Crystal, Symmetry, Case, Method, Remark, Result
a-Si0.7Al0.3O0.47N0.92, -, -, ML-r2SCAN+rVV10, a learned potential made the glass, formation energy per atom -1.72 eV atom⁻¹
Mg7Cu, Fm-3m, -, ML-PBEsol+SOC, -, resistivity ρ at 300 K 6.3 μΩ·cm
GeSeO3, "P21/m, monoclinic", -, ML-r2SCAN, -, ε(0) 7.9
Au(111)–1L Bi2Te3 interface, -, -, ML-r2SCAN+rVV10, -, unrelaxed work of separation W_sep 0.75 J m⁻²
BaRuIn2Ga, P4/mmm, -, ML-r2SCAN, -, formation energy -0.42 eV atom⁻¹
Sr4As, P63cm, -, ML-r2SCAN+rVV10, -, ωp 1.09 eV
NbWZn2, "Fm-3m, cubic", (110)-oriented surface, ML-r2SCAN, -, WF 4.62 eV
Nd2Co2C3, "C2/m, monoclinic", -, "ML-r2SCAN, quasi-harmonic to first order", -, mean linear thermal expansion coefficient at 300 K from r2SCAN 7.7 ppm/°C
CuAl5Te8, "P-42m, tetragonal", (100)-oriented surface, ML-r2SCAN+rVV10, -, ionization potential 5.30 eV
LaAl0.75Lu0.25O3/KTa0.5Nb0.5O3 on NaNb0.75Sb0.25O3(001), -, -, an ML model of a dielectric-dependent hybrid+SOC, this method failed a lab check, valence band discontinuity ΔEv (positive if higher in LaAl0.75Lu0.25O3) 0.36 eV
"junction between AlGaSb (37.5% Al) and Zn0.375Mg0.625Se0.875Te0.125, coherently strained to (001)-oriented Zn0.125Cd0.875Se", -, -, ML-HSE06+SOC, this method failed a lab check, conduction band discontinuity ΔEc (positive if higher in Zn0.375Mg0.625Se0.875Te0.125) -0.30 eV
Co3FeTa6, "R-3, rhombohedral", -, ML-HSE06, -, predicted E_gap 0.00 eV
Ti2GeO6, P42/mnm, -, ML-HSE06, -, predicted E_gap 2.99 eV
Al19O24, "R-3, rhombohedral", -, ML-r2SCAN, -, predicted E_gap 0.00 eV
Sc6SiS5, C2/m, (22-1) surface, ML-r2SCAN+rVV10, -, γ_surf 0.92 J m⁻²
HfTeO4, "P2/c, monoclinic", -, "ML-r2SCAN+U, with HSE06's ε∞", -, ε(0) 25.1
La2BaO4, "Pnma, orthorhombic", -, ML-r2SCAN, -, "isotopically pure average lattice thermal conductivity at 300 K (r2SCAN, BTE) 1.97 W/(m·K)"
YCo2Ge2, "I4/mmm, tetragonal", (001)-oriented surface, ML-RPBE, -, RPBE adsorption energy of S -2.10 eV
amorphous Si0.9Ta0.1O1.76N0.2/4H-SiC heterojunction, -, -, ML-r2SCAN with hybrid band edges, a learned potential made the glass; this method failed a lab check, conduction band discontinuity ΔEc (positive if higher in Si0.9Ta0.1O1.76N0.2) 2.24 eV
"junction between SiGe (3.125% Ge) and GaAs, coherently strained to (110)-oriented GaAs", -, -, ML-HSE06+SOC, this method failed a lab check, conduction band discontinuity ΔEc (positive if higher in GaAs) 0.40 eV
Ag2SnGeS4, Ama2, -, ML-r2SCAN, -, conduction-band effective mass 0.71 m₀
Pb7Fe7F34, "P-1, triclinic", "(1-11)-oriented surface, from the bulk band edges", ML-r2SCAN+U, -, ionization potential 6.76 eV
Cs4PoPbBr12, "Cm, monoclinic", -, ML-HSE06, -, predicted E_gap 1.43 eV
ZnS(001) with a LaZn4 overlayer, -, -, ML-r2SCAN, -, interfacial energy per unit area (γ_int) -0.46 J m⁻²
Mg3V2O8 (magnesium orthovanadate), "R-3m, rhombohedral", Cr atom occupying a Mg lattice site, ML-r2SCAN with HSE06 band edges, further charges may be stable, acceptor ionization energy (0/-1) 4.55 eV
PdSn2, "Cmce, orthorhombic", (311)-oriented surface, ML-r2SCAN, -, WF 4.43 eV
Bi2Te2S(0001) [R-3m] grown on PbZrO3(001) [Pbam], -, -, ML-r2SCAN+rVV10 with HSE06 band edges, -, valence band discontinuity ΔEv (positive if higher in Bi2Te2S) 0.40 eV
a-SnO2-Ta2O5-In2O3 (molar ratio 83:9.9:7), -, -, ML-r2SCAN+rVV10, a learned potential made the glass, mass density (ρ) 6.90 g/cc
Ta3N5(001) [Cmcm] covered by Ti(0001) [P63/mmc], -, -, ML-r2SCAN+rVV10, this method failed a lab check, separation work 4.55 J m⁻²
CuPd(110) on SnO2-terminated BaSnO3(001) (cubic perovskite type), -, -, ML-r2SCAN+rVV10 with HSE06 band edges, -, Schottky barrier height for electrons 0.35 eV
a-S60Ga25Sb15, -, -, ML-HSE06, a learned potential made the glass, predicted bandgap without tail states 2.54 eV
Sc5AsS6, "P-1, triclinic", Au atom occupying an As lattice site, ML-r2SCAN+rVV10 with HSE06 band edges, further charges may be stable, acceptor ionization energy (0/-1) 0.79 eV